Surrogate-model predictions

Crystal	Space group	System	Theory	Migration barrier [eV]
tetragonal SnO	-	interstitial nitrogen (Nᵢ) diffusion, charge state +1	ML-hybrid DFT (HSE06)	1.46
ordered ferroelectric HfZrO₄	-	interstitial nitrogen (Nᵢ) diffusion, charge state +1	estimated DFT (r2SCAN)	1.36
rutile GeO₂	-	interstitial indium (Inᵢ) diffusion, charge state +1	surrogate hybrid DFT (HSE06)	0.7
NiSi	Pnma	K migration by the vacancy mechanism, orthorhombic, on Si's site, paired with a vacancy of Si	surrogate DFT (r2SCAN)	2.14
ordered crystalline InGaZnO₄	-	interstitial vanadium diffusion, charge state +3	ML-DFT (r2SCAN)	1.14
MgO	Fm-3m	I migration by the interstitial mechanism, rock-salt, charge +1	ML-estimated hybrid DFT (HSE06)	1.84
diamond-cubic Ge	-	diffusion of the Ru_Ge-v_Ge complex, charge state -1	surrogate DFT (r2SCAN)	1.2
SnO2	P42/mnm	Te migration by the vacancy mechanism, rutile, on O's site, paired with a vacancy of O, charge +2	surrogate DFT (r2SCAN)	2.68